Learned estimates of DFT results for real and hypothetical materials (not first-principles results).

With ML-r2SCAN, we obtain for AuPt$_{6}$Bi$_{2}$ (#12) a reflectance (450 nm) of 58.0 %.

Calculations on Y$_{2}$In$_{3}$Al (#197) with ML-r2SCAN yield a reflectance (450 nm) of 56.9 %.

With ML-r2SCAN, we obtain for NbRu$_{2}$Pd (#225) a reflectance (450 nm) of 66.0 %.

Calculations on La$_{3}$Y$_{3}$Ta$_{2}$Mn$_{2}$Zn$_{30}$ (#146) with ML-r2SCAN yield a reflectance (450 nm) of 57.7 %.

With ML-r2SCAN, we obtain for Mg$_{3}$Zn$_{8}$Al$_{3}$ (#71) a reflectance (450 nm) of 81.0 %.

Calculations on B2Pt8Zn (C2/m, no. 12) with ML-r2SCAN yield a reflectance (450 nm) of 53.7 %.

Calculations on Ti$_{3}$Ga$_{3}$Pt$_{5}$Au$_{5}$ (#65) with ML-r2SCAN yield a reflectance (450 nm) of 52.8 %.

Calculations on Lu$_{2}$MgGe$_{3}$ (#87) with ML-r2SCAN yield a reflectance (450 nm) of 51.4 %.

With ML-r2SCAN, we obtain for Sr2Bi3Rh2 (C2/m) a reflectance (450 nm) of 44.2 %.

Calculations on Sr$_{2}$Pd$_{4}$Al$_{5}$ (#69) with ML-r2SCAN yield a reflectance (450 nm) of 45.1 %.

Calculations on TeO(PO$_{4}$) (#15) with ML-r2SCAN yield a reflectance (450 nm) of 10.6 %.

Calculations on Co$_{4}$Cu$_{3}$Sb (#51) with ML-r2SCAN yield a reflectance (450 nm) of 53.0 %.

Calculations on CoGaBi (P4/nmm) with ML-r2SCAN yield a reflectance (450 nm) of 55.8 %.

Calculations on RhNSn (#129) with ML-r2SCAN yield a reflectance (450 nm) of 41.9 %.

Calculations on ZnAu$_{4}$Al$_{2}$ (#194) with ML-r2SCAN yield a reflectance (450 nm) of 69.6 %.

With ML-r2SCAN, we obtain for Nb6Rh6C (Fd-3m) a reflectance (450 nm) of 60.7 %.